{"compound": "Bi₄Te₃S₃", "space_group": "R3m, rhombohedral", "method": "ML-r2SCAN+rVV10 shifted to the HSE06 gap", "onset of direct absorption at 1 per μm [eV]": 1.05}
{"compound": "GaCo₆RuPt₂Rh₂", "space_group": "P4/mmm, tetragonal", "method": "ML-DFT-r2SCAN", "elastic constant (C33) [GPa]": 268}